Learned estimates of DFT results for known or invented materials (not calculations):

* fcc copper(111) on a cubic magnesium stannide (110) substrate: ML-r²SCAN+rVV10 (remark: this method failed a lab check) work of separation 2.0 J/m²
* HgCu2Cd3Li6Ge4Se16(010) surface (Pmn21, no. 31): ML-r2SCAN ionization potential 5.4 eV
* Ti2Pd on InAlP2(001): ML-r²SCAN with HSE06 band edges (remark: this method failed a lab check) electron barrier 1.0 eV
* potassium samarium antimonide (K3SmSb2) (I-43m, no. 217), antimony vacancy: ML-r²SCAN with HSE06 band edges (remark: further charges may be stable; 4f levels left out) transition level above valence band (0/-1) 2.0 eV
* arsenic(01-12)–ML phosphorene interface: ML-r²SCAN+rVV10 with HSE06 band edges (remark: this method failed a lab check) electron barrier 0.6 eV
* P in hcp Co at 750 K: ML-r2SCAN free energy of segregation to grain boundaries -0.8 eV
* zirconium titanium vanadium phosphide (Zr10TiV2P6) (P63/mcm, no. 193), P_Zr + Zr_P antisite pair, charge: 0: ML-r2SCAN energy to exchange two nearby atoms 4.0 eV
* selenium monosulfide (Pnma, no. 62), chlorine substituting for sulfur: ML-HSE06 (remark: further charges may be stable) transition level above valence band (+1/0) 0.6 eV
* Fe4Po3Ge3O16 (P43212, no. 96): ML-r²SCAN+U bulk modulus 119 GPa
* amorphous germanium boron sodium titanium oxide (Ge0.46B0.3Na0.2Ti0.04O1.55): ML-r²SCAN+rVV10 (remark: a learned potential made the glass) density 3.2 g/cm³
* cesium cadmium chloride (Pm-3m, no. 221): ML-HSE06 electronic permittivity 3.1
* amorphous SiCaON (32.9 at.% Si, 3.7 at.% Ca, 51.4 at.% O and 12.1 at.% N): ML-r²SCAN+rVV10 (remark: a learned potential made the glass) density 2.5 g/cm³